Surrogate-model predictions for possibly hypothetical materials (not calculations):

Crystal, Space group, Functional, Real refractive index (589 nm)
triclinic SrGeB2Se6, No. 1, ML-r²SCAN shifted to the HSE06 gap, 2.78
trigonal Ra3CaSn2O6, No. 164, ML-r²SCAN shifted to the HSE06 gap, 2.26
orthorhombic UBrClO6, No. 71, ML-r²SCAN shifted to the HSE06 gap, 1.99
monoclinic C12H6O2S2, No. 14, ML-r²SCAN+rVV10 shifted to the HSE06 gap, 2.23
tetragonal Be2SiC2, No. 115, ML-r²SCAN+rVV10 shifted to the HSE06 gap, 2.78
triclinic NiV6O15, No. 1, ML-r²SCAN+U shifted to the HSE06 gap, 2.54
monoclinic strontium metavanadate (SrV2O6), No. 12, ML-r²SCAN+U shifted to the HSE06 gap, 2.04
In2Hf2O7, P21, ML-r²SCAN shifted to the HSE06 gap, 2.07
orthorhombic MgFeMnO4, No. 74, ML-r²SCAN+U shifted to the HSE06 gap, 2.28
monoclinic C12H10Ni2O11S2, No. 15, ML-r²SCAN+rVV10 shifted to the HSE06 gap, 1.85
monoclinic RbUVO6, No. 14, ML-r²SCAN shifted to the HSE06 gap, 1.96
Sc3GaO6, R-3, ML-r²SCAN shifted to the HSE06 gap, 1.98
LiNdO2, P21/c, ML-r²SCAN shifted to the HSE06 gap, 2.00
Sr3Al2As4, C2/c, ML-r²SCAN+rVV10 shifted to the HSE06 gap, 3.31
monoclinic Lu4Cr4O11, No. 6, ML-r²SCAN+U shifted to the HSE06 gap, 2.41
Cs2SeBr3F3, P21, ML-r²SCAN+rVV10 shifted to the HSE06 gap, 1.95